ML-r²SCAN predicts that the (0001) surface of Al2WCN2 [#160] has an E_surf of 2.4 J m-2.
ML-r²SCAN gives a neutral O-site vacancy (VO) in LiGeNbO5 [#14] (in the oxygen-rich limit) a defect formation enthalpy ΔHf of 3.7 eV.
ML-r²SCAN gives Y3Ru on amorphous ZrO2 (remark: a learned potential made the glass) a work of separation W_sep without relaxation of 4.1 J m-2.
ML-HSE06 on a learned potential's paths predicts that La diffusion via vacancies in CaLaH3F2 [#115] (ion charge: 1, path: the easiest) has a migration energy of 2.2 eV.
ML-HSE gives Bi incorporated on the Ge sublattice (BiGe) in Cu2HgGeS4 [#31] (remark: further charges may be stable) a donor level (+/0) above Ev of 0.7 eV.
ML-r²SCAN predicts that a neutral O vacancy in Pr2PdGeO7 [Imma] (O-rich) has a defect formation enthalpy ΔHf of 1.9 eV.
ML-GW (G0W0 from r²SCAN) gives MnCrTeO4 [Imma] an estimated bandgap of 2.1 eV.
ML-r²SCAN+U+rVV10 gives NbFe2Si2O9 [P1] an electron band mass of 19 m_e.
ML-r²SCAN+U gives CuMgCoO3 [#14] an electron band mass of 2.2 m_e.
ML-r²SCAN predicts that the (112) surface of HfTiRu2Te2 [#115] has an ionisation energy of 3.9 eV.
ML-r²SCAN gives VRh6Pt [#123] an E_form of -0.2 eV per atom.
ML-HSEsol predicts that MgSnSi2O6 [#15] has an estimated bandgap of 4.2 eV.